Properties predicted by machine learning.

ML-r²SCAN+rVV10 with HSE06 band edges run on BiPPoS2 in P21/m, N incorporated on the S sublattice, in the growth regime where the defect forms most readily (remark: further charges may be stable) finished: energy of formation for net charge -1 with the electron chemical potential at the VBM = 2.81 eV
ML-r²SCAN with HSE06 band edges run on Ba4Sn3O10 in I4/mmm, Co incorporated on the Sn sublattice, in the growth regime where the defect forms most readily (remark: further charges may be stable) finished: energy of formation for net charge -1 with the electron chemical potential at the VBM = 2.84 eV